Calculated results with some random noise added

approximate HSE06 gives the hydrogen-nitrogen pair (H_{i}–N_{i}) in AlN (aluminum nitride) a transition level above valence band (0/-2) of 3.82 eV. approximate HSE06 predicts that the boron-potassium pair (B_{Si}–K_{i}) in quartz (silica) (space group P3221) (remark: the host may rearrange around B_Si–K_i(-2); some electrons of B_Si–K_i(-2) may be the host's own) has a transition level below conduction band (0/-2) of 0.51 eV. approximate HSE06 predicts that the germanium-vacancy pair (Ge_{Si}–v_{C}) in 4H-silicon carbide (space group P63mc) has a transition level above valence band (+1/0) of 1.63 eV. approximate HSE06 predicts that Ba on Hf's site next to Ta on Hf's site in monoclinic HfO2 (space group P21/c) has a binding energy (positive if they attract) (Ba_Hf(-2) + Ta_Hf(0) → Ba_Hf–Ta_Hf(-2)) of 0.43 eV. approximate HSE06 gives the carbon-tungsten pair (C_{O}–W_{Hf}) in monoclinic HfZrO4 (HZO) (space group Pc) (ordered alloy) (remark: the host may rearrange around C_O–W_Hf(+6); C_O–W_Hf(+6) may not be converged; the host may rearrange around C_O(+4)) a binding energy (positive if they attract) (C_O(+4) + W_Hf(+2) → C_O–W_Hf(+6)) of 0.08 eV. approximate HSE06 gives the carbon-magnesium pair (C_{Si}–Mg_{Si}) in β-silicon nitride (space group P63/m) a transition level above valence band (-1/-2) of 2.02 eV. approximate HSE06 predicts that the iron-indium pair (Fe_{Ga}–In_{Ga}) in beta-gallium oxide has a binding energy (positive if they attract) (Fe_Ga(-1) + In_Ga(0) → Fe_Ga–In_Ga(-1)) of 0.18 eV. approximate HSE06 gives the carbon-magnesium pair (C_{O}–Mg_{Al}) in alpha-alumina (space group R-3c) a binding energy (positive if they attract) (between neutral defects) of 2.83 eV. approximate HSE06 predicts that the aluminum-vacancy pair (Al_{B}–v_{B}) in h-boron nitride (space group P63/mmc) (remark: Al_B–v_B(0) has rearranged away from the named sites; v_B can rearrange into a lower defect) has a binding energy (positive if they attract) (Fermi level at mid-gap) of 1.62 eV. approximate HSE06 gives a gallium dopant on a germanium site in rutile germanium dioxide a transition level below conduction band (0/-1) of 3.66 eV. approximate HSE06 predicts that the boron-carbon pair (B_{Ga}–C_{N}) in GaN (gallium nitride) has a binding energy (positive if they attract) (B_Ga(0) + C_N(0) → B_Ga–C_N(0)) of 0.42 eV. approximate HSE06 predicts that the tantalum-vacancy pair (Ta_{Zr}–v_{Zr}) in baddeleyite (zirconia) (remark: the host may rearrange around Ta_Zr–v_Zr(+1); the host may rearrange around Ta_Zr–v_Zr(0)) has a transition level above valence band (+1/0) of 1.58 eV. approximate r2SCAN gives diffusion of interstitial phosphorus in bixbyite scandium oxide (1- charge state) a migration barrier (in all three dimensions) of 1.23 eV. approximate HSE06 predicts that the indium-hydrogen pair (In_{Ga}–H_{i}) in GaAs (gallium arsenide) has a transition level above valence band (+1/-1) of 0.9 eV. approximate HSE06 gives the nitrogen-carbon pair (N_{C}–C_{i}) in cubic diamond (carbon) a binding energy (positive if they attract) (Fermi level at the valence band's top) of 1.87 eV. approximate HSE06 predicts that Sb on Si's site next to interstitial Si in diamond cubic Si (space group Fd-3m) (remark: Sb_Si–Si_i(+1) is lower with its parts further apart) has a transition level below conduction band (+1/0) of 0.26 eV. approximate HSE06 predicts that the rhenium-vacancy pair (Re_{Mo}–v_{S}) in 2H-molybdenum disulfide (space group P63/mmc) (remark: the donor level of Re_Mo is probably too deep) has a binding energy (positive if they attract) (Fermi level at the valence band's top) of 0.25 eV.